Estimates, from a fitted model

For each compound: ML-estimated band gap [eV]; ML-estimated shear modulus [GPa]; ML-estimated characteristic Debye temperature [kelvin]; ML-estimated point of fusion [kelvin]; ML-estimated bulk modulus [GPa]
Li2WS4 | 2.57, 8.5, 197, 830, 15.2
Zn2SiNiTeO8 | 3.71, 54, 451, 1500, 130
InBa3S4Br | 3.38, 21.4, 217, 1600, 39.6
Bi2Te2O | 0.34, 19.0, 154, 900, 45.8
In3Ag0.4Na0.6S5 | 2.03, 20.4, 241, 1200, 59
CsPSe2 | 2.05, 6.7, 128, 740, 13.0
Rb2Si2Hg3S8 | 2.85, 12.6, 172, 920, 23.6
LaGdSbO4Cl | 2.93, 35.9, 302, 1600, 79
La4.5Nd0.5As2S9Cl3 | 2.77, 23.5, 263, 1400, 50
DyP2InO8 | 5.12, 53, 460, 1700, 106
Tb4Ti(SO)4 | 0.97, 49.4, 335, 1900, 101
C0.96Al0.04 | 2.41, 142, 1130, 2000, 179
SrCsCO3F | 6.36, 21.8, 293, 1300, 47.4
PtSnO3 | 1.85, 66, 365, 1600, 167
KLa0.9Sm0.1S2 | 3.64, 23.6, 266, 1800, 40.2
CeFe5ClO11 | 1.72, 51, 452, 1500, 138